ML estimates for possibly hypothetical materials (not first-principles results)

Q: What does ML-r2SCAN+rVV10 with HSE06 band edges give for the RuAl (110)/Sn-terminated SrSnO3 (010) interface?
A: The n-type Schottky barrier height is 0.7 eV.

Task: estimate the ML-r²SCAN result for Sn2Ge4Te3O3 in No. 9.
Answer: B_0 19 GPa

Q: What does ML-r2SCAN with HSE06's shift give for amorphous Al55Co25Ge20 oxide (remark: a learned potential made the glass; this method failed a lab check)?
A: The estimated Tauc gap is 4.5 eV.

Task: estimate the ML-r²SCAN result for Y3Sc3Ga4FeIrO18 in P3m1 (at 300 K).
Answer: isotopically pure lattice thermal conductivity 8 W/mK

Q: What does ML-r2SCAN+rVV10 give for the RuAl (110)/Ti-terminated Ti2GaC (0001) interface (remark: this method failed a lab check)?
A: The interfacial work of separation is 5.1 J/m2.

Task: estimate the ML-r²SCAN result for the (In_Rh + Rh_In) defect complex in Ti2Rh2In3 in No. 166 (charge: 0).
Answer: defect formation energy E_form of a closely spaced antisite pair 1.6 eV

Q: What does ML-r²SCAN give for Y2Pt5Si in Cm?
A: The G is 50 GPa.

Task: estimate the ML-r2SCAN+rVV10 with HSE06 band edges result for TiPtSn (110) on IrP3 (110).
Answer: valence band discontinuity ΔE_v (positive if higher in TiPtSn) -0.8 eV

Q: What does ML-r²SCAN give for Sc3Ga3Se7S3 in No. 87?
A: The G is 23 GPa.

Task: estimate the ML-r2SCAN+U result for GdMnO3 (gadolinium manganite) in No. 185 (T/K = 300).
Answer: isotopically pure lattice thermal conductivity 10 W/mK

Q: What does ML-r²SCAN give for V_{Sn} (q = 0) in BaNi2Sn2 in No. 129 (Sn-rich regime)?
A: The defect formation enthalpy ΔH_f is 1.8 eV.

Q: What does an ML model of a dielectric-dependent hybrid + spin-orbit coupling give for the KTa0.25Sb0.75O3/Ba0.5Sr0.5TiO3 interface on PrScO3(001) (remark: this method failed a lab check)?
A: The conduction band discontinuity ΔE_c (positive if higher in Ba0.5Sr0.5TiO3) is 1.1 eV.

Task: estimate the ML-r²SCAN result for Li2InFeBiSe5S in No. 10.
Answer: G 22 GPa

Q: What does ML-r2SCAN+rVV10 with HSE06 band edges give for Nb_{W} in WS2 (tungsten disulfide) in No. 160 (growth conditions most conducive to defect formation) (remark: further charges may be stable)?
A: The formation energy with the Fermi level at midgap is -0.6 eV.

Q: What does ML-r²SCAN give for the (11-1) surface of Rb2CuVO4 in C2/m?
A: The ionisation energy is 3.5 eV.

Task: estimate the ML-r²SCAN result for SrPdF4 in No. 140.
Answer: electron effective mass 2.7 m0